Machine-learning estimates for real and hypothetical materials (not simulated directly)

tetragonal MgRh5In4 (P4/mmm)
functional: ML-DFT-r2SCAN
volume-normalised absorption cross-section of a small spherical particle in water over 400–700 nm: 19 μm²/μm³

Y2InTiC (P4/mmm)
functional: ML-DFT-r2SCAN
volume-normalised absorption cross-section of a small spherical particle in water over 400–700 nm: 13 μm²/μm³

orthorhombic TaNb2PdO2 (Pmmm)
functional: ML-DFT-r2SCAN
volume-normalised absorption cross-section of a small spherical particle in water over 400–700 nm: 14 μm²/μm³

ScMoCu (P4/nmm)
functional: ML-DFT-r2SCAN
volume-normalised absorption cross-section of a small spherical particle in water over 400–700 nm: 11 μm²/μm³

hexagonal ScZrSnC (P6_3mc)
functional: ML-DFT-r2SCAN
volume-normalised absorption cross-section of a small spherical particle in water over 400–700 nm: 16 μm²/μm³

orthorhombic La2Co3Al5 (Ibam)
functional: ML-DFT-r2SCAN
volume-normalised absorption cross-section of a small spherical particle in water over 400–700 nm: 16 μm²/μm³

monoclinic Co6Sb3Se2S (C2/m)
functional: ML-DFT-r2SCAN
volume-normalised absorption cross-section of a small spherical particle in water over 400–700 nm: 14 μm²/μm³

BaZnInSn2 (I-4m2)
functional: ML-DFT-r2SCAN
volume-normalised absorption cross-section of a small spherical particle in water over 400–700 nm: 12 μm²/μm³

trigonal LiTaMnS4 (P3m1)
functional: ML-r2SCAN+rVV10
volume-normalised absorption cross-section of a small spherical particle in water over 400–700 nm: 12 μm²/μm³

hexagonal Mg4PtIrGe2 (P-6m2)
functional: ML-DFT-r2SCAN
volume-normalised absorption cross-section of a small spherical particle in water over 400–700 nm: 16 μm²/μm³

Ni6Cu2C (I-4m2)
functional: ML-DFT-r2SCAN
volume-normalised absorption cross-section of a small spherical particle in water over 400–700 nm: 18 μm²/μm³

triclinic CoZn2Si (P1)
functional: ML-DFT-r2SCAN
volume-normalised absorption cross-section of a small spherical particle in water over 400–700 nm: 10 μm²/μm³

hexagonal Ti5Sn3N (P6_3/mcm)
functional: ML-DFT-r2SCAN
volume-normalised absorption cross-section of a small spherical particle in water over 400–700 nm: 14 μm²/μm³

tetragonal La10Al2Tl3Co15 (P4/mmm)
functional: ML-DFT-r2SCAN
volume-normalised absorption cross-section of a small spherical particle in water over 400–700 nm: 14 μm²/μm³

monoclinic CaScAg (P2)
functional: ML-DFT-r2SCAN
volume-normalised absorption cross-section of a small spherical particle in water over 400–700 nm: 34 μm²/μm³

orthorhombic La2RuSn4 (Amm2)
functional: ML-DFT-r2SCAN
volume-normalised absorption cross-section of a small spherical particle in water over 400–700 nm: 15 μm²/μm³